Calculated results with some random noise added

According to approximate HSE06, a nearest-neighbor pair of a vacancy on the N site and C replacing a Si atom in beta-Si3N4 in P63/m (remark: C_Si–v_N can rearrange into a lower defect) has an energy lowering upon pairing, C_Si(0) + v_N(+3) → C_Si–v_N(+3) of 3.22 eV.

At the approximate HSE06 level, interstitial F next to interstitial F in bixbyite In2O3 in Ia-3 (remark: F_i–F_i(0) can rearrange into a lower defect; F_i–F_i can rearrange into a lower defect; F_i can rearrange into a lower defect) shows an energy gain upon F_i(0) + F_i(0) → F_i–F_i(0) of 0.38 eV.

At the approximate HSE06 level, Ga on Mg's site next to Ga on Mg's site in rock-salt MgO shows a binding energy of the pair in charge state +2 of -0.43 eV.

According to approximate HSE06, the nearest-neighbour pair of a single Si vacancy and O at a site normally held by C in 3C-SiC (remark: v_Si can rearrange into a lower defect) has a binding energy (positive if they attract) (O_C(0) + v_Si(-1) → O_C–v_Si(-1)) of 3.95 eV.

At the approximate HSE06 level, a gallium atom occupying a zirconium site paired with niobium replacing a zirconium atom in monoclinic ZrO2 (remark: the host may rearrange around Ga_Zr–Nb_Zr(+2); the host may rearrange around Ga_Zr(+2)) shows a binding energy (Fermi level at the host's own trapped hole's level) of -0.45 eV.

According to approximate HSE06, an Al_Ga substitution next to zinc at a gallium site in hexagonal GaN has a position of the 0/-1 level above the VBM of 0.22 eV.

According to approximate HSE06, the N monovacancy with the S-on-N substitution as its nearest neighbour in c-BN (remark: S_N–v_N(0) can rearrange into a lower defect; S_N–v_N can rearrange into a lower defect; v_N can rearrange into a lower defect) has a binding energy of the neutral pair of 3.66 eV.

At the approximate HSE06 level, the nearest-neighbour configuration of a single C atom replacing O and N on the O sublattice in HfZrO4 in Pc (an ordered alloy) (remark: a level of C_O–N_O may be missing) shows a thermodynamic +3/+1 level above the valence band of 3.15 eV.

According to approximate HSE06, the Nb_Hf-N_i complex in baddeleyite-type HfO2 (remark: Nb_Hf–N_i can rearrange into a lower defect; N_i(-3) can rearrange into a lower defect; the host may rearrange around N_i(-3); N_i can rearrange into a lower defect) has a pair binding energy (Nb_Hf(-1) + N_i(-3) → Nb_Hf–N_i(-4)) of -0.26 eV.

At the approximate r2SCAN level, mobile interstitial C in Rh in Fm-3m (fcc) shows a migration barrier (in all three dimensions) of 1.66 eV.

At the approximate r2SCAN level, Mo_W–V_W pair in W (bcc) shows a hopping barrier for long-range diffusion (in all three dimensions) of 1.65 eV.

At the approximate HSE06 level, a single Al atom replacing La and Zr on the La sublattice on neighbouring sites in hexagonal La2O3 in P-3m1 (remark: the host may rearrange around Al_La–Zr_La(+2)) shows a +2/+1 thermodynamic level (from VBM) of 0.67 eV.

At the approximate r2SCAN level, diffusing Zr interstitials in charge state +2 in YOF (rhombohedral, unpaired electrons: 2) (remark: In r2SCAN the search met a form with two or more host atoms on other elements' sites, 4.4 eV under the path's top; If the spin changes on the way, to 0 unpaired electrons, the barrier in r2SCAN could be as low as 4.44 eV; If the spin changes on the way, to 0 unpaired electrons, the barrier in HSE06 could be as low as 4.43 eV) shows a migration energy (within the (0 0 1) plane) of 4.26 eV.

According to approximate HSE06, the Se_As-V_Ga complex in zinc-blende GaAs (remark: v_Ga can rearrange into a lower defect) has a fixed-charge binding energy for Se_As(+1) + v_Ga(-3) → Se_As–v_Ga(-2) of 1.47 eV.

According to approximate HSE06, a complex of Zn at a site normally held by Sn and Zn at a site normally held by Sn at nearest-neighbour separation in rutile SnO2 (remark: Zn_Sn–Zn_Sn(-4) may not be converged) has a binding energy (positive if they attract) (Zn_Sn(-2) + Zn_Sn(-2) → Zn_Sn–Zn_Sn(-4)) of -1.89 eV.

According to approximate HSE06, a complex of Ca replacing an Y atom and a vacant O site in bixbyite Y2O3 has a E_B (neutral) of 4.27 eV.

According to approximate HSE06, the Ga_Sb-Si_Sb pair in zinc-blende GaSb in F-43m has a -2/-3 charge-state transition energy above the VBM of 0.19 eV.

According to approximate HSE06, a vacancy left by a missing O atom and the O monovacancy on neighbouring sites in quartz-type GeO2 (remark: v_O–v_O(+4) may not be converged) has a binding energy when E_F lies at the host's own trapped hole's level of 0.18 eV.

At the approximate HSE06 level, the Si vacancy paired with an extra, interstitial H atom in alpha-quartz SiO2 in P3221 (remark: v_Si(-3) may not be converged) shows a binding energy of the -2 complex of 5.6 eV.

According to approximate HSE06, the first-neighbour pair formed by Cu at an interstitial site and Zn substituting for Al in corundum (Al2O3) (remark: Zn_Al–Cu_i can rearrange into a lower defect) has a binding energy for Zn_Al(-1) + Cu_i(+1) → Zn_Al–Cu_i(0) of 0.88 eV.

According to approximate HSE06, the 1NN complex of an extra O atom between lattice sites with one C atom in place of a host Si atom in diamond cubic Si in Fd-3m has a binding energy of the complex formed via C_Si(0) + O_i(0) → C_Si–O_i(0) of 0.44 eV.

According to approximate HSE06, O occupying one P site and the Be_In substitutional defect on neighbouring sites in zinc-blende InP has a +2/0 level, VBM-referenced of 0.41 eV.

According to approximate r2SCAN, Ta_int^+2 in zinc-blende AlAs (unpaired electrons: 3) (remark: If the spin changes on the way, to 1 unpaired electrons, the barrier in r2SCAN could be as low as 2.27 eV; If the spin changes on the way, to 1 unpaired electrons, the barrier in HSE06 could be as low as 2.34 eV) has a migration barrier (in all three dimensions) of 2.5 eV.

At the approximate HSE06 level, N on O's site next to a vacancy of O in bixbyite Sc2O3 shows a transition level below conduction band (0/-1) of 0.89 eV.